Surrogate-model predictions for possibly hypothetical materials (not first-principles results)

Formula  Symmetry  Theory  High-frequency relative permittivity
sodium lithium chloride (Na3Li5Cl8)  #166  ML-r2SCANh  2.62
Ca3LiRb3Cs3Br13  #2  ML-hybrid DFT (HSE06)  2.69
strontium tantalum oxide (SrTa4O11)  #182  ML-DFT (r2SCAN)  4.76
Ca2Cu2Ag6PbF18  P21  ML-hybrid DFT (HSE06)  2.68